Task: estimate the ML-DFT-r2SCAN result for YAuHg [F-43m].
Answer: highest piezoelectric harvester figure of merit 1.21 GPa

Task: estimate the ML-DFT-r2SCAN result for CaNbSi2O7 [C2].
Answer: theoretical minimum κ_L 1.72 W/(m·K)

Task: estimate the ML-r2SCAN+U result for K4U3In2Bi2O16 [R3c].
Answer: Debye temperature θ_D from the average phonon frequency 512 K

Q: What does ML-DFT-r2SCAN give for Ca3MnZnSnPd4 [C2/m]?
A: The solar absorptance at zero transmittance is 38.7 %.